Estimates, from a fitted model

For each compound: ML-estimated bulk modulus [GPa]; ML-estimated melting point T_m [K]; ML-estimated highest optical phonon frequency [cm⁻¹]; ML-estimated shear modulus [gigapascals]; ML-estimated indentation hardness [GPa]
Pca2_1 RbH5O3: 20.0 478 3820 11.3 1.12
EuNi2Zn3: 84 1170 243 39.1 3.62
Bi0.5Lu1.5P3Se9: 26.7 1051 478 12.6 1.72
Ca0.96Sr0.04GeO3: 192 1747 803 109 12.0
Cu3Al: 131 1300 301 44.8 3.04
Y0.85Tb0.15Te3: 46.0 1381 194 24.2 1.61
LaSbO3: 75 1525 660 34.1 4.28
W3Co3N: 360 1924 571 141 16.1
Im-3m HfErYbNa: 29.6 1077 187 15.4 0.85
SrSi2S5: 35.9 1183 610 18.8 2.62
Sc2NbTaS8: 46.7 1487 407 27.0 2.53
Ca0.2Eu0.8Co1.84As2: 55 1439 280 44.2 4.85
Pt3AgO6: 200 1383 669 48.5 7.7
Bi2Zn2Ce: 52 1076 181 22.8 1.97
SrF1.8Br0.2: 69 1522 363 33.1 1.44
VSr2Ge2O8: 82 1692 924 35.5 5.8